ML estimates for possibly hypothetical materials (not simulated directly):

Within ML-r²SCAN+rVV10, Sc1 Te2 (space group C2/m, No. 12) is found to have a transverse sound velocity of 2.0 km/s.